## ScCd7In5S23 (space group #2), temperature: 300
ML-r2SCAN+rVV10 results
mean lattice thermal conductivity with one isotope of each element at 300 K by the Boltzmann equation in r2SCAN: 1.14 W/(m K)

## Hf2Pd3In5 (space group #36)
ML-r2SCAN meta-GGA results
predicted band gap: 0.00 eV

## amorphous Al59Si35Sc6 oxide
ML-r2SCAN meta-GGA results
remark: a learned potential made the glass
formation energy: -3.07 eV/atom

## Be7ZnSb2F14 (space group #92)
ML-r2SCAN meta-GGA results
formation energy: -2.93 eV per atom

## AlP/AlxGa1−xAs (x = 0.9375) interface on a (001) Al0.125Ga0.875P substrate
ML-HSE06 with spin–orbit coupling results
remark: this method failed a lab check
electron barrier from the first layer into the second: 0.15 eV

## Nb2AlC (space group P63/mmc)
ML-PBEsol with spin–orbit coupling results
phonon-limited resistivity at 300 K: 16.6 μΩ cm

## Sr15Zr3Zn3Rh4 (space group Pbcm), (111) surface
ML-r2SCAN meta-GGA results
work function: 2.45 eV

## HfTiNb4 (space group #217)
ML-r2SCAN meta-GGA results
predicted band gap: 0.00 eV

## Cs4VIn7Sb7Se25 (space group P21/c)
ML-r2SCAN meta-GGA results
electronic permittivity: 7.25

## CaFeVO5 (space group #15)
ML-r2SCAN+U results
remark: without LO-TO splitting
highest zone-center phonon: 904 cm⁻¹

## Re(10-10) [P6_3/mmc] on Bi2Te2S(0001) [R-3m]
ML-r2SCAN+rVV10 with HSE06 band edges results
remark: this method failed a lab check
electron barrier: -0.60 eV

## amorphous SiO2/HfO2 with an oxide layer of 75% Zr and 25% Y
ML-r2SCAN meta-GGA results
remark: a learned potential made the glass; this method failed a lab check; the HfO2 is largely crystalline
threshold shift: -0.152 V

## V12PtGa3 (space group #47)
ML-r2SCAN meta-GGA results
plasma frequency: 1.99 eV

## Ta2O5(100) [C2/c]/Sr4As2O(101) [I4/mmm] junction, fit 2
ML-r2SCAN+rVV10 with HSE06 band edges results
valence offset (film less substrate): -3.99 eV

## PbGe2I6 (space group #166)
ML-HSE06+D3 results
formation energy: -0.42 eV per atom

## Sc2TiNb2In (space group #123)
ML-r2SCAN meta-GGA results
plasma frequency: 3.17 eV